Cu6AgSr3 [Cmcm] by ML-DFT-r2SCAN → plasma frequency ωp 3.68 eV